Estimates from a network trained on simulations for known or invented materials

Task: estimate the ML-r2SCAN+rVV10 with HSE06 band edges result for the 1L WSi₂N₄/Ni(100) interface (remark: this method failed a lab check).
Answer: electron Schottky barrier 0.42 eV

Task: estimate the ML-r2SCAN+rVV10 with HSE06 band edges result for monolayer PbI2 on ZrSiTe (remark: this method failed a lab check).
Answer: electron Schottky barrier 0.71 eV

Task: estimate the ML-r2SCAN+rVV10 with HSE06 band edges result for the 1L GaSe/Y(101̄0) interface (remark: this method failed a lab check).
Answer: electron Schottky barrier 1.73 eV

Task: estimate the ML-r2SCAN+rVV10 with HSE06 band edges result for the 1L SnS₂/NbN(100) interface (remark: this method failed a lab check).
Answer: electron Schottky barrier 0.23 eV

Task: estimate the ML-r2SCAN+rVV10 with HSE06 band edges result for the 1L WSi₂N₄/Ti₂CCl₂ interface (remark: this method failed a lab check).
Answer: electron Schottky barrier 2.00 eV

Q: What does ML-r2SCAN+rVV10 with HSE06 band edges give for the 1L Bi₂Se₃/Zn(101̄0) interface (remark: this method failed a lab check)?
A: The electron Schottky barrier is -0.78 eV.

Task: estimate the ML-r2SCAN+rVV10 with HSE06 band edges result for the 1L TiS₃/ZrC(100) interface (remark: this method failed a lab check).
Answer: electron Schottky barrier 0.17 eV

Q: What does ML-r2SCAN+rVV10 with HSE06 band edges give for monolayer HfSe2 on Bi(01-12) (remark: this method failed a lab check)?
A: The electron Schottky barrier is 0.22 eV.

Task: estimate the ML-r2SCAN+rVV10 with HSE06 band edges result for monolayer SnS on NiSi2(111) (remark: this method failed a lab check).
Answer: electron Schottky barrier 1.02 eV

Task: estimate the ML-r2SCAN+rVV10 with HSE06 band edges result for the 1L MoSSe (S side down)/Sb(0001) interface (remark: this method failed a lab check).
Answer: electron Schottky barrier 0.13 eV

Q: What does ML-r2SCAN+rVV10 with HSE06 band edges give for the 1L GaTe/Sc(0001) interface (remark: this method failed a lab check)?
A: The electron Schottky barrier is 0.90 eV.

Task: estimate the ML-r2SCAN+rVV10 with HSE06 band edges result for the 1L InSe/Tl(101̄0) interface (remark: this method failed a lab check).
Answer: electron Schottky barrier 0.07 eV

Q: What does ML-r2SCAN+rVV10 with HSE06 band edges give for the 1L MoSi₂N₄/Cd(0001) interface (remark: this method failed a lab check)?
A: The electron Schottky barrier is 0.08 eV.

Task: estimate the ML-r2SCAN+rVV10 with HSE06 band edges result for monolayer WSSe (Se side down) on TaN(110) (remark: this method failed a lab check).
Answer: electron Schottky barrier 0.63 eV

Q: What does ML-r2SCAN+rVV10 with HSE06 band edges give for monolayer Bi2Te3 on RuO2(110) (remark: this method failed a lab check)?
A: The electron Schottky barrier is -0.15 eV.

Q: What does ML-r2SCAN+rVV10 with HSE06 band edges give for the 1L BiOI/Cr(110) interface (remark: this method failed a lab check)?
A: The electron Schottky barrier is -0.63 eV.

Task: estimate the ML-r2SCAN+rVV10 with HSE06 band edges result for monolayer PtTe2 on PdTe2 (remark: this method failed a lab check).
Answer: electron Schottky barrier 0.67 eV

Task: estimate the ML-r2SCAN+rVV10 with HSE06 band edges result for the 1L InSe/Ru(0001) interface (remark: this method failed a lab check).
Answer: electron Schottky barrier 0.46 eV

Q: What does ML-r2SCAN+rVV10 with HSE06 band edges give for the 1L MoTe₂/Hf(101̄0) interface (remark: this method failed a lab check)?
A: The electron Schottky barrier is 0.73 eV.

Task: estimate the ML-r2SCAN+rVV10 with HSE06 band edges result for monolayer WSSe (Se side down) on Rh(111) (remark: this method failed a lab check).
Answer: electron Schottky barrier 1.14 eV

Task: estimate the ML-r2SCAN+rVV10 with HSE06 band edges result for the 1L GaS/PdTe₂ interface (remark: this method failed a lab check).
Answer: electron Schottky barrier 1.12 eV

Q: What does ML-r2SCAN+rVV10 with HSE06 band edges give for monolayer SnS on Bi(01-12) (remark: this method failed a lab check)?
A: The electron Schottky barrier is 1.01 eV.

Q: What does ML-r2SCAN+rVV10 with HSE06 band edges give for the 1L PtSe₂/Co(0001) interface (remark: this method failed a lab check)?
A: The electron Schottky barrier is 1.05 eV.

Task: estimate the ML-r2SCAN+rVV10 with HSE06 band edges result for the 1L ZrS₂/Rh(111) interface (remark: this method failed a lab check).
Answer: electron Schottky barrier 0.64 eV